Estimated by a model fitted to DFT

I4/mmm TiGa3(101) on P212121 BaGeO3(001) was studied in ML-predicted r²SCAN+rVV10 (remark: this method failed a lab check: work of separation), where its work of separation W_sep equals 0.75 J/m².

a film of NbSb2(20-1) on BaO2(001) was studied in ML-predicted r²SCAN+rVV10 (remark: this method failed a lab check: work of separation), where its work of separation W_sep equals 0.56 J/m².

Fd-3m ScNi2(111) on Pnnm FeSe2(101) was studied in ML-predicted r²SCAN+rVV10 (remark: this method failed a lab check: work of separation), where its work of separation W_sep equals 2.61 J/m².

Within ML-predicted r²SCAN+rVV10, a film of RuAl(100) on BeS(100) (remark: this method failed a lab check: work of separation) is found to have a work of separation W_sep of 2.66 J/m².

Within ML-predicted r²SCAN+rVV10, a film of YPO4(100) on CaSO4(001) is found to have a work of separation W_sep of 0.62 J/m².

Within ML-predicted r²SCAN+rVV10, a film of Ti3Se4(10-10) on MgCu2(110) is found to have a work of separation W_sep of 1.65 J/m².

Within ML-predicted r²SCAN+rVV10, a film of Rb2S(111) on PdF4(100) is found to have a work of separation W_sep of 2.07 J/m².

a film of TaIr3(110) on Co2B(101) was studied in ML-predicted r²SCAN+rVV10, where its work of separation W_sep equals 5.29 J/m².